Estimated by a model fitted to DFT

| Crystal | Functional | Remark | Work of separation [J/m²] |
|---|---|---|---|
| Im-3m W(100) on I-42d ZnSnSb2(100) | ML-estimated r2SCAN+rVV10 | this method failed a lab check: work of separation | 2.66 |
| gold(111)–corundum-type alumina(01−12) interface | ML-estimated r2SCAN+rVV10 | this method failed a lab check: a work of adhesion's change between two substrates | 0.85 |
| Fm-3m Co2MnSi(110) on Pnma germanium selenide (001) | ML-estimated r2SCAN+rVV10 | this method failed a lab check: work of separation | 1.67 |
| P-62m palladium silicide (11-21) on C2/c tantalum pentoxide (100) | ML-estimated r2SCAN+rVV10 | this method failed a lab check: work of separation | 1.14 |
| Im-3m Ra(110) on I-42m NiSi3P4(102) | ML-estimated r2SCAN+rVV10 | this method failed a lab check: work of separation | 1.48 |
| P4/mmm Sr2Nb5O9(001) on I4/mmm HfH2(101) | ML-estimated r2SCAN+rVV10 | - | 1.68 |
| Fm-3m praseodymium dihydride (110) on Pm-3m cesium chloride (100) | ML-estimated r2SCAN+rVV10 | this method failed a lab check: work of separation | 0.41 |
| Im-3m sodium(110) on I-42d copper indium sulfide (110) | ML-estimated r2SCAN+rVV10 | this method failed a lab check: work of separation | 1.26 |
| Pm-3m MgPd(110) on I4/m Ti5Se4(110) | ML-estimated r2SCAN+rVV10 | - | 1.25 |
| I4/mmm Pa(110) on I-42m Cu2ZnGeSe4(101) | ML-estimated r2SCAN+rVV10 | this method failed a lab check: work of separation | 3.15 |
| Fm-3m Co2MnGe(100) on R-3m Ba3Nb2O8(01-12) | ML-estimated r2SCAN+rVV10 | this method failed a lab check: work of separation | 1.01 |
| Fm-3m GdSb(100) on I4/mcm RbN3(112) | ML-estimated r2SCAN+rVV10 | this method failed a lab check: work of separation | 0.79 |
| Pnma NdRhO3(001) on P-3m1 lanthanum oxysulfide (01-11) | ML-estimated r2SCAN+rVV10 | - | 1.32 |
| I41/amd tin(110) on P6/mmm SrPd5(11-21) | ML-estimated r2SCAN+rVV10 | - | 2.82 |
| Pm-3m NbIr3(110) on R-3m AgInO2(01-12) | ML-estimated r2SCAN+rVV10 | this method failed a lab check: work of separation | 2.15 |
| Cmcm tantalum monoboride (010) on P42/mnm ruthenium dioxide (101) | ML-estimated r2SCAN+rVV10 | - | 5.08 |